# Values estimated by a neural network for real and hypothetical materials

Mg3FeO4 in Pm-3m, at T = 300 K / ML-r²SCAN+U / isotopically pure κph 29.2 W/m-K
Sn2SiS4 in P2_1/m, at T = 300 K / ML-r2SCAN / isotopically pure κph 0.90 W/m-K
C9H8Cl3NO2 in C2/m, at 300 K / ML-r²SCAN+rVV10 / isotopically pure κph 1.48 W/m-K
Li2GeO3 (lithium metagermanate) in P2_1/c / ML-r²SCAN+rVV10 / lattice contribution to the thermal conductivity at room temperature (directional average, single isotope per element, r2SCAN + BTE) 5.5 W/m-K